# Learned estimates of DFT results for real and hypothetical materials (not first-principles results)

We ran ML-r2SCAN+rVV10 on amorphous Al54Si29Y17 oxynitride with 30% N (remark: a learned potential made the glass) and found that its modulus of elasticity is 147 GPa. When Rh(111) on top of scheelite-type LiYF4(101) is calculated with ML-r2SCAN+rVV10 with HSE06 band edges, the n-type barrier height is 4.65 eV. When the (111) face of Zr3ZnO (Cmcm, no. 63) is calculated with an ML model of the study of adsorption in HSE06+D4 (starting from r2SCAN's structures), the hydrogen adsorption energy E_ads at the HSE06-D4 level is -1.39 eV. We ran ML-DFT (r2SCAN) on YV(BO3)2 (R-3, no. 148) and found that its m_h* is 8.7 mₑ.